# Properties predicted by machine learning for materials that may not exist (not calculations)

ML-r2SCAN meta-GGA run on Ga3Pt2Zn4 (space group C2/m) finished: ε2 at 0.5 eV excluding the intraband (Drude) term = 69
ML-r²SCAN+U run on potassium hexafluorochromate(IV) (space group P-1) finished: Pugh ratio (K/G) = 2.12
ML-r2SCAN meta-GGA run on Al4Rh4SiY12Zr (space group Ima2) finished: mean ε2 over 800–2500 nm (interband only, no Drude term) = 38.0
ML-r2SCAN meta-GGA run on AlPt2Sr (space group P63/mmc) finished: reflectivity at the dip wavelength = 41.9 %
ML-r²SCAN + spin-orbit coupling run on C4H9K2MoNO9 (space group C2/m) finished: valence-band spin splitting = 0.00 meV
ML-r²SCAN+rVV10 run on NdOSeTl (space group P4/nmm) finished: effective mass of holes in the c direction = 0.74 mₑ
ML-r2SCAN meta-GGA run on Y5Ga4Ca (space group P4/mmm) finished: shear-wave speed cs = 2.39 km/s
ML-r²SCAN+rVV10 run on CsCuNpSe3 (space group Cmcm) finished: conduction-band effective mass along c = 3.3 mₑ
ML-r²SCAN+U and HSE06 run on Mg2O7PV (space group Cm) finished: total integrated IR intensity = 9720 km/mol
ML-r²SCAN+rVV10 with HSE06 band edges run on orthorhombic V3B4 (001)/orthorhombic In4Se3 (010) interface (remark: this method failed a lab check) finished: hole injection barrier = 0.62 eV
ML-r²SCAN+rVV10 with HSE06 band edges run on AgZnGaTe3 (space group Cm), Li on Zn's site, in the growth that favours it most (remark: further charges may be stable) finished: E_form at the VBM (q = -1) = 0.41 eV
ML-r²SCAN+rVV10 with HSE06 band edges run on Cd2SSe2Zn (space group Cmc21), antimony replacing selenium (SbSe), in the growth that favours it most (remark: further charges may be stable) finished: E_form at the VBM (q = -1) = 2.36 eV